YPt2O6 [P-31m, No. 162] was studied in ML-DFT-r2SCAN, where its Im ε_inter at ħω = 2 eV equals 0.7. Ti5Sn3 on 6H-SiC(000-1) was studied in ML-r²SCAN with HSE06 band edges (remark: this method failed a lab check), where its p-type Schottky barrier equals 2.0 eV.